Wherever a method is named below, the value is a machine-learned estimate of what it would give, not a calculation or measurement. Some random noise has been added.

In the case of a complex of an interstitial Ni atom and substitutional Nb at nearest-neighbour separation in Si, the pairing energy (isolated neutral defects minus neutral pair, positive if bound) from ML-estimated HSE06 is 0.94 eV.
With the ML-estimated HSE06 functional, the complex binding energy (sum of the two neutral formation energies minus that of the neutral pair) for a single Ge atom replacing Si adjacent to an interstitial Mo atom in silicon works out to 0.3 eV.
Question: For the nearest-neighbour configuration of an interstitial Al atom and Ca substituting for Ge in germanium (remark: all defects neutral), what is the defect-defect binding energy in ML-estimated HSE06? Answer: 2.9 eV.
The entry for the defect in silicon made by adding Cl at an interstitial site to a vacancy with four As on neighbouring lattice sites records the ML-estimated HSE06 interstitial binding energy (relative to the existing neutral cluster and a distant neutral interstitial, positive if bound) as 1.2 eV.
Entry for one Pd atom in an interstitial position paired with the Bi-on-Si substitution at nearest-neighbour distance in silicon: ML-estimated HSE06 pair dissociation energy (energy needed to split the neutral pair into isolated neutral defects) = about 0.25 eV.
Using ML-estimated HSE06, we find that the neutral-state binding energy for a pair of adjacent defects in Ge comprising Re at a site normally held by Ge and a substitutional Na atom is 1.76 eV.
